Surrogate-model predictions

| Crystal | Method | Remark | Work of separation [J/m²] |
|---|---|---|---|
| rhombohedral Sb(0001)/monoclinic CoGe(100) | ML-r²SCAN+rVV10 | - | 1.1 |
| tetragonal Ba₂SnO₄(001)/cubic RbAu(110) | ML-r²SCAN+rVV10 | - | 0.4 |
| ThO₂(111) (fluorite structure) with an Al₃Sc(111) overlayer | ML-r²SCAN+rVV10 | this method failed a lab check: a work of adhesion's change between two substrates | 0.9 |
| monoclinic NbSb₂(201̄)/β′-TaRu(101) | ML-r²SCAN+rVV10 | - | 3.2 |
| tetragonal MgSiAs₂(100)/4H SiC(101̄0) | ML-r²SCAN+rVV10 | - | 2.4 |
| cubic MgAg(110)/rhombohedral As(0001) | ML-r²SCAN+rVV10 | - | 0.8 |
| cubic HfN(100)/cubic SiC₂N₄(100) | ML-r²SCAN+rVV10 | this method failed a lab check: work of separation | 2.4 |
| ZrO₂(1̄11) (baddeleyite structure) with a Li(110) overlayer | ML-r²SCAN+rVV10 | this method failed a lab check: a work of adhesion's change between two substrates | 1.3 |
| RhSi(110) (FeSi structure) with a Ca(111) overlayer | ML-r²SCAN+rVV10 | this method has passed no lab check, and failed one on pairs that react | 2.6 |
| tetragonal Nb₅Si₃(110)/antiperovskite Sr₃BiN(110) | ML-r²SCAN+rVV10 | this method failed a lab check: work of separation | 1.8 |
| tetragonal FeNi(001)/rhombohedral B(011̄2) | ML-r²SCAN+rVV10 | this method failed a lab check: work of separation | 4.2 |
| cubic MgAg(110)/C40 TaGe₂(101̄1) | ML-r²SCAN+rVV10 | - | 2.1 |